Calculated results with some random noise added

[approximate DFT-r2SCAN] monoclinic zirconium(IV) oxide, interstitial chromium (Cr_i) diffusion, +3 charge state, unpaired electrons: 3: migration barrier height along [1 0 1] = 1.96 eV
[approximate DFT-r2SCAN] InP (F-43m), Sn migration by the interstitial mechanism, zinc-blende, charge 0: E_mig for 3D diffusion = 0.93 eV